lanthanum oxysulfide (0001) (P-3m1) deposited on BaAgP(10-10) (P63/mmc), lattice match 2 | ML-r2SCAN+rVV10 with HSE06 band edges | valence band lineup (La2O2S measured from BaAgP): -2.51 eV